Estimates for ideal, clean interfaces

With ML-estimated r2SCAN+rVV10, we obtain for NbB₂(101̄1) on top of Cs₂HgO₂(101) (remark: this method failed a lab check: work of separation) a work of separation of 0.42 J/m^2. Calculations on Pmmn Cu3Al(001) on Pnma BaBr2(101) with ML-estimated r2SCAN+rVV10 (remark: this method failed a lab check: work of separation) yield a work of separation of 0.45 J/m^2. With ML-estimated r2SCAN+rVV10, we obtain for Nb₄O₅(201) on top of Zr(101̄1) a work of separation of 3.19 J/m^2. Calculations on InGaO₃(112̄0) on top of ZnGa₂O₄(100) with ML-estimated r2SCAN+rVV10 yield a work of separation of 2.45 J/m^2. With ML-estimated r2SCAN+rVV10, we obtain for Sb₂Te(0001) on top of CsS(101) (remark: this method failed a lab check: work of separation) a work of separation of 0.21 J/m^2. With ML-estimated r2SCAN+rVV10, we obtain for TlBr(110) on top of RuSi(110) a work of separation of 0.72 J/m^2. Calculations on PdGa(100) on top of tetragonal MoO₂(001) with ML-estimated r2SCAN+rVV10 yield a work of separation of 1.74 J/m^2. Calculations on Rb₂O(111) on top of GaS(0001) with ML-estimated r2SCAN+rVV10 yield a work of separation of 0.33 J/m^2.